Rough figures, taken from calculations and perturbed at random

Formula; Space group; System; Theory; Remark; Result
4H-SiC; P63mc; F on C's site next to Si on C's site; approximate DFT-HSE06; -; pair binding energy (positive means attraction) for F_C (q = 0) + Si_C (q = 0) ⇌ (F_C–Si_C) (q = 0) 1.43 eV
monoclinic HfO2; #14; Sr on the Hf site adjacent to a H interstitial defect (Sr_Hf–H_i); approximate DFT-HSE06; "the host may rearrange around Sr_Hf–H_i(+2); a lower state of Sr_Hf–H_i(+2) may be missing; the host may rearrange around Sr_Hf(+1)"; pair binding energy (positive means attraction) for Sr_Hf (q = +1) + H_i (q = +1) ⇌ (Sr_Hf–H_i) (q = +2) -0.26 eV
α-GaN; -; Fe on the Ga site adjacent to Sc on the Ga site (FeGa–ScGa); approximate DFT-HSE06; -; acceptor ionization energy (0/-) 2.05 eV
monoclinic O2Zr; #14; Ge on the Zr site adjacent to a F interstitial defect (Ge_Zr–F_i); approximate DFT-HSE06; "Ge_Zr–F_i(+2) can rearrange into a lower defect; Ge_Zr–F_i can rearrange into a lower defect; the host may rearrange around Ge_Zr–F_i(+2)"; (2+/0) transition level above the valence band 0.33 eV
wurtzite AlN; -; migration of the Sb interstitial, singly negative; approximate DFT-r2SCAN; r2SCAN's barrier changed by +0.52 eV from the smaller supercell to the larger, so it may not be converged in the cell's size; barrier to migration along the (0 0 1) plane 2.25 eV
2H-WS2; P63/mmc; Re on W's site next to a vacancy of W; approximate DFT-HSE06; -; (-/2-) double acceptor level below the conduction band 0.48 eV
C; Fd-3m; interstitial C next to interstitial C; approximate DFT-HSE06; -; pair binding energy (positive means attraction) for EF at the CBM 5.52 eV
θ-Al2O3; -; N on the O site adjacent to N on the O site (NO–NO); approximate DFT-HSE06; -; pair binding energy (positive means attraction) for N_O (q = 0) + N_O (q = 0) ⇌ (N_O–N_O) (q = 0) 2.19 eV